Estimates, from a fitted model

# ML-estimated melting point [K]
Ba3Cl12K2Pd: 806
GdCoO3: 2041
HoAl2Pd2: 1588
lithium pertechnetate (I41/a, No. 88): 719
Ba0.43Sr0.57F2: 1543
Hf2Te: 2355
La2TbMgIn2: 1239
KCaCl3: 968
Rb3EuCl6: 979
LaTaS4: 1619
Mn0.54O2Sn0.46: 1702
K3In3Ru: 804
Ca2WO4: 1998
Pb2PdCl6: 704
InErSe3: 1317
Mg0.04Ba0.96TiO3: 1847
Sb2CoSe4: 872
SmAgP: 1758
KGd (P21/c, No. 14): 836
La2Eu2Ga2S9: 1521
Cs3PS4 (Fddd, No. 70): 1004
GdRe5 (P6/mmm, No. 191): 2666
LaCd3: 1132
V5Au3: 1609